Ti4TaN5 [Immm, orthorhombic] by ML-DFT-r2SCAN → elastic constant (C66) 175.0 GPa
V2Fe4Cu2O15 [Pmma, orthorhombic] by ML-r²SCAN+U → elastic constant (C66) 68.9 GPa
La4C2Ti5 [Immm, orthorhombic] by ML-r²SCAN+rVV10 → elastic constant (C66) 34.9 GPa
Sc4Mg3Rh [P4/mmm] by ML-DFT-r2SCAN → elastic constant (C66) 34.7 GPa
Au3Ag4 [I4/mmm, tetragonal] by ML-DFT-r2SCAN → elastic constant (C66) 22.9 GPa
Sr2Na3P4 [P21/c] by ML-DFT-r2SCAN → elastic constant (C66) 24.8 GPa
Zr14Al38Cu21NiPd [P4/mmm, tetragonal] by ML-DFT-r2SCAN → elastic constant (C66) 96.1 GPa
CaYAgTe3 [P21/m, monoclinic] by ML-r²SCAN+rVV10 → elastic constant (C66) 27.9 GPa
Be2SiS2Br4 [Ibam] by ML-DFT-r2SCAN → elastic constant (C66) 5.1 GPa
RuSnGe [Fddd, orthorhombic] by ML-DFT-r2SCAN → elastic constant (C66) 65.1 GPa
Sc4RuMg [P4/mmm, tetragonal] by ML-DFT-r2SCAN → elastic constant (C66) 29.1 GPa
Ba3Ca2Y6Sb12 [Cmce, orthorhombic] by ML-r²SCAN+rVV10 → elastic constant (C66) 29.1 GPa
ordered Pt3Ga0.5Al0.5 [P4/mmm, tetragonal] by ML-DFT-r2SCAN → elastic constant (C66) 108.0 GPa
Bi8Ge4Se3 [C2/m, monoclinic] by ML-DFT-r2SCAN → elastic constant (C66) 20.1 GPa
Cs2Bi2(SeO3)3F2 [Cm] by ML-DFT-r2SCAN → elastic constant (C66) 16.7 GPa
C5H11MnBiO6 [Cc, monoclinic] by ML-r²SCAN+U+rVV10 → elastic constant (C66) 8.3 GPa